Estimates for ideal, clean interfaces

| Crystal | Functional | Ideal work of separation [J m-2] |
|---|---|---|
| GaP(100) [F-43m] covered by La4Ti3O12(10-14) [R-3] | ML-estimated r2SCAN+rVV10 | 1.37 |
| BaZnOS(010) [Cmcm] covered by SrS(100) [Fm-3m] | ML-estimated r2SCAN+rVV10 | 0.34 |